ML-DFT-r2SCAN gives BaSr<sub>4</sub>Ti<sub>8</sub>Sn<sub>3</sub>O<sub>24</sub> (space group Pmm2) a formation energy per atom of -3.08 eV per atom.
ML-r²SCAN+rVV10 predicts that AgHg<sub>8</sub>TeP<sub>7</sub>Se<sub>7</sub>S<sub>16</sub> (space group R-3) has a formation energy per atom of -0.20 eV per atom.